Sc5Ge4In (P4/mmm)
functional: ML-r2SCAN meta-GGA
v_t: 2.79 km s⁻¹

monoclinic HoLuSnPO7 (C2/m, #12)
functional: ML-r2SCAN meta-GGA
v_t: 2.74 km s⁻¹

C14H13IO6Zn (P-1)
functional: ML-r2SCAN+rVV10
v_t: 1.89 km s⁻¹

tetragonal Y2Pd4In3Si (P-4m2, #115)
functional: ML-r2SCAN meta-GGA
v_t: 1.58 km s⁻¹

Bi5GaTe5 (C2/m)
functional: ML-r2SCAN+rVV10
v_t: 1.46 km s⁻¹

BaMgAu5 (I-4m2)
functional: ML-r2SCAN meta-GGA
v_t: 1.32 km s⁻¹

triclinic Hf6Sc3Sb2Ir2O2 (P1, #1)
functional: ML-r2SCAN meta-GGA
v_t: 2.47 km s⁻¹

trigonal RbKPtSe2 (P3m1, #156)
functional: ML-r2SCAN+rVV10
v_t: 1.74 km s⁻¹

orthorhombic MgSn4 (Cmcm, #63)
functional: ML-r2SCAN meta-GGA
v_t: 1.35 km s⁻¹

tetragonal O3LaAl4 (P4/mmm, #123)
functional: ML-r2SCAN meta-GGA
v_t: 3.87 km s⁻¹

orthorhombic Pd5Si (Cmmm, #65)
functional: ML-r2SCAN meta-GGA
v_t: 1.95 km s⁻¹

La8PtB5 (I-4)
functional: ML-r2SCAN meta-GGA
v_t: 1.45 km s⁻¹

tetragonal BaSc17AlCo13Ir3 (P4/mmm, #123)
functional: ML-r2SCAN meta-GGA
v_t: 2.97 km s⁻¹

hexagonal HfScCS (P63mc, #186)
functional: ML-r2SCAN meta-GGA
v_t: 3.98 km s⁻¹

monoclinic Th5N6 (C2/m, #12)
functional: ML-r2SCAN meta-GGA
v_t: 2.71 km s⁻¹

LuSc3GeS7 (C2)
functional: ML-r2SCAN+rVV10
v_t: 2.95 km s⁻¹

orthorhombic MgRhGe (Pnma, #62)
functional: ML-r2SCAN meta-GGA
v_t: 2.57 km s⁻¹

tetragonal Ca4U3Fe10As6O40 (P4/nmm, #129)
functional: ML-r2SCAN+U
v_t: 3.45 km s⁻¹

orthorhombic YMgPt4Si2 (Amm2, #38)
functional: ML-r2SCAN meta-GGA
v_t: 2.20 km s⁻¹

tetragonal Ca3In (I4/mmm, #139)
functional: ML-r2SCAN meta-GGA
v_t: 2.53 km s⁻¹

tetragonal Y5RhAu9 (I4, #79)
functional: ML-r2SCAN meta-GGA
v_t: 1.72 km s⁻¹

HfCu4In (F-43m)
functional: ML-r2SCAN meta-GGA
v_t: 2.17 km s⁻¹

monoclinic RhGaZn4 (C2/m, #12)
functional: ML-r2SCAN meta-GGA
v_t: 2.38 km s⁻¹

hexagonal In2CuIrPd2 (P63/mmc, #194)
functional: ML-r2SCAN meta-GGA
v_t: 1.91 km s⁻¹

rhombohedral Ba19In7Bi14P3 (R-3m, #166)
functional: ML-r2SCAN+rVV10
v_t: 1.65 km s⁻¹

trigonal CrNiAs2 (P-3m1, #164)
functional: ML-r2SCAN meta-GGA
v_t: 2.92 km s⁻¹

Sr2CaZr2Sc2Se8 (R3m)
functional: ML-r2SCAN+rVV10
v_t: 2.66 km s⁻¹

hexagonal Ti7Zn9Au2 (P6/mmm, #191)
functional: ML-r2SCAN meta-GGA
v_t: 2.95 km s⁻¹

SrMn(SbO4)2 (P-3)
functional: ML-r2SCAN+U
v_t: 2.56 km s⁻¹

monoclinic ordered Hf0.5Ti0.5Mg0.25Zn0.75N2 (P2/m, #10)
functional: ML-r2SCAN meta-GGA
v_t: 3.91 km s⁻¹

Al2MnPd9 (P4/mmm)
functional: ML-r2SCAN meta-GGA
v_t: 2.28 km s⁻¹

orthorhombic Sr3Mg3As4Pt4 (Amm2, #38)
functional: ML-r2SCAN meta-GGA
v_t: 2.07 km s⁻¹